Approximate values from a learned model for possibly hypothetical materials

We ran ML-r²SCAN+rVV10 on Ba5La3S8 (space group #166) and found that its reflectance at the dip minimum is 3 %.
We ran ML-r2SCAN meta-GGA on Sr3Y4O9 (space group R32) and found that its largest longitudinal piezoelectric voltage constant is 7 mV m/N.
When Zr4Zn3Ni3Au6 (space group #65) is calculated with ML-r2SCAN meta-GGA, the imaginary dielectric function ε2 (interband only) at 2 eV is 23.
We ran ML-r2SCAN meta-GGA on ordered Mg0.125Cd0.75Hg0.125Te0.5S0.5 (space group #121) and found that its maximum shear piezoelectric coefficient d is 11 pC/N.
We ran ML-r²SCAN shifted to the HSE06 gap on K2Ca3ThS6 (space group #12) and found that its predicted optical absorption onset relative to Eg is 0.42 eV.
We ran ML-r2SCAN meta-GGA on Na5Lu4Si4O16F (space group #82) and found that its C33 is 217 GPa.
We ran ML-r2SCAN meta-GGA on C16H12BrNO2 (space group #2) and found that its r²SCAN bandgap excluding SOC is 2.5 eV.
We ran ML-r2SCAN meta-GGA on Ta3N2Al (space group Cmmm) and found that its C66 is 120 GPa.
We ran ML-r²SCAN+rVV10 shifted to the HSE06 gap on Cs4Br3F (space group #65) and found that its n∞ is 1.6.
When Er on Sr's site in Sr3(BO3)As (space group P63/mmc) (in the growth that favours it most) is calculated with ML-r²SCAN with HSE06 band edges (remark: further charges may be stable), the charge-state +1 formation energy (EF at the VB maximum) is -0.8 eV.
We ran ML-r2SCAN meta-GGA on Sr5Cr2O8 (space group #139) (300 K) and found that its percentage of the inverse lifetime of heat-carrying phonons due to four-phonon collisions is 10.
We ran ML-r2SCAN meta-GGA on LaAlSnPd (space group #11) and found that its C66 is 38 GPa.
When Am2Mn5Cu6Te12S6 (space group Imma) is calculated with ML-r²SCAN+rVV10, the ρλ along the most favorable axis is 30 ×10⁻¹⁶ Ω m².
We ran ML-r2SCAN meta-GGA on Fe4Co8Al3P (space group P4/mmm) and found that its volumetric mass density is 7.5 g/cm3.
We ran ML-r²SCAN+rVV10 on C12H26N2O10 (space group P-1) and found that its valence-band density-of-states effective mass is 12 mₑ.
We ran ML-r2SCAN meta-GGA on ScZn2Rh (space group #166) and found that its lowest plasmon energy ħω_pl is 13 eV.